ScSiTe₃ in No. 14 was studied in ML-DD-RSH-CAM with spin-orbit coupling, where its predicted bandgap equals 1.49 eV.
Within ML-HSE06, MgHf2N3 in Pnma is found to have a predicted bandgap of 0.00 eV.
ordered Ba₀.₇₅Ca₀.₂₅Te in No. 65 was studied in ML-HSE06, where its predicted bandgap equals 2.22 eV.
Y2SbO5 in R3m was studied in ML-GW (G0W0 from HSE06), where its predicted bandgap equals 4.03 eV.
Within ML-HSEsol, HgZn16Be15Se32 in I-4m2 is found to have a predicted bandgap of 3.08 eV.
ordered Hg₀.₅Zn₀.₅Se in No. 160 was studied in ML-HSE06+D3, where its predicted bandgap equals 0.82 eV.
LaHfSnI3O13 in P21/c was studied in ML-HSE06, where its predicted bandgap equals 4.76 eV.
Within ML-HSE06, Sr4ZnCo3NiIr3O19 in P4/mmm is found to have a predicted bandgap of 0.15 eV.
Bi₃LuO₆ in No. 7 was studied in ML-HSE06, where its predicted bandgap equals 3.23 eV.
Within ML-HSE06, Ga₃AgTe₅ in No. 198 is found to have a predicted bandgap of 1.41 eV.
Bi₂Ge₂O₇ in No. 227 was studied in ML-HSE06, where its predicted bandgap equals 3.88 eV.
SrCaSeS in R3m was studied in ML-HSE06 with spin-orbit coupling, where its predicted bandgap equals 2.98 eV.
C₁₉H₁₆FP₃O in No. 2 was studied in ML-HSE06, where its predicted bandgap equals 4.20 eV.
Within ML-evGW0, MnBi₄S₇ in No. 12 is found to have a predicted bandgap of 1.31 eV.
TcOCl2 in Immm was studied in ML-HSE06, where its predicted bandgap equals 1.13 eV.
K2Si2S5 in Cc was studied in ML-HSE06, where its predicted bandgap equals 4.26 eV.
SnGe₂S₆ in No. 15 was studied in ML-HSE06, where its predicted bandgap equals 2.61 eV.
Within ML-HSE06, GeSi₂Te₅ in No. 12 is found to have a predicted bandgap of 0.65 eV.
CuNa₂O₂ in No. 71 was studied in ML-HSE06, where its predicted bandgap equals 3.21 eV.
SnCo₂Zn₅TiS₁₂ in No. 2 was studied in ML-HSE06, where its predicted bandgap equals 1.56 eV.
Within ML-HSE06, Ir₈Bi₂Cr₃O₂₇ in No. 2 is found to have a predicted bandgap of 0.00 eV.
B4H10Cl3N2O2U in P-1 was studied in ML-HSE06, where its predicted bandgap equals 3.19 eV.
W₄Hf₉S in No. 63 was studied in ML-HSE06, where its predicted bandgap equals 0.00 eV.
Sc₃Rb₃O₂Se₄ in No. 12 was studied in ML-HSE06, where its predicted bandgap equals 2.78 eV.
Within ML-HSE06, Zn₃O₅C in No. 4 is found to have a predicted bandgap of 3.89 eV.
Within ML-HSE06, BiFrS₂ in No. 166 is found to have a predicted bandgap of 1.90 eV.
InPbS₃ in No. 14 was studied in ML-HSE06, where its predicted bandgap equals 1.78 eV.
Within ML-DD-RSH-CAM with spin-orbit coupling, Cu₂TeF₆ in No. 5 is found to have a predicted bandgap of 3.79 eV.
Within ML-HSE06, Li3Nb2VSi3Ru3 in F-43m is found to have a predicted bandgap of 0.76 eV.
Within ML-HSEsol, CuLi2Ga4SbO16 in P2/c is found to have a predicted bandgap of 2.24 eV.
Within ML-HSE06, LuCaGe₄N₇ in No. 186 is found to have a predicted bandgap of 3.05 eV.
C₁₂H₇CeIn₂O₇ in No. 9 was studied in ML-HSE06, where its predicted bandgap equals 2.95 eV.